Rough figures, taken from calculations and perturbed at random

* baddeleyite-type HfO₂, nitrogen–niobium complex (N_O–Nb_Hf): approximate HSE06 (remark: N_O–Nb_Hf(+6) may not be converged) transition level above valence band (+6/+5) 0.31 eV
* alpha-Al2O3 [R-3c], Cl on O's site next to Hf on Al's site: approximate HSE06 (remark: Cl_O–Hf_Al(0) has rearranged away from the named sites; the host may rearrange around Cl_O–Hf_Al(0)) transition level above valence band (+1/0) 6.16 eV
* tetragonal rutile SnO₂, aluminum–niobium complex (Al_Sn–Nb_Sn): approximate HSE06 transition level above valence band (+1/0) 0.31 eV
* sinoite (Si₂N₂O), nitrogen on the oxygen site (N_O): approximate HSE06 transition level above valence band (0/-1) 2.46 eV
* α-quartz GeO₂, fluorine–phosphorus complex (F_O–P_Ge): approximate HSE06 (remark: F_O–P_Ge(0) has rearranged away from the named sites) transition level above valence band (+2/0) 4.01 eV
* c-Si, zinc–sodium complex (Zn_Si–Naᵢ): approximate HSE06 transition level above valence band (0/-1) 0.27 eV
* wurtzite GaN [P6₃mc], iron–gallium complex (Fe_Ga–Gaᵢ): approximate HSE06 (remark: Fe_Ga–Ga_i(+2) has rearranged away from the named sites; Fe_Ga–Ga_i(+1) has rearranged away from the named sites) transition level above valence band (+2/+1) 2.15 eV
* 4H-SiC [P6₃mc], magnesium–carbon complex (Mg_Si–Cᵢ): approximate HSE06 (remark: Mg_Si–C_i can rearrange into a lower defect) transition level above valence band (-1/-2) 2.1 eV